Machine-learning estimates for materials that may not exist

Tc7Ir (P-6m2)
functional: ML-DFT (r2SCAN)
incompressibility: 335 GPa

LaCuPt5 (#123)
functional: ML-DFT (r2SCAN)
incompressibility: 176 GPa

BaSr2O3 (P-3m1)
functional: ML-r2SCAN+rVV10
incompressibility: 90 GPa

Ni2Mo2IrPd2Rh (C2)
functional: ML-DFT (r2SCAN)
incompressibility: 259 GPa